crystal & space group & case & theory & electron work function [eV] \\
\hline
RuO$_2$F$_2$ & #92 & (001) slab & ML-r²SCAN & 6.73 \\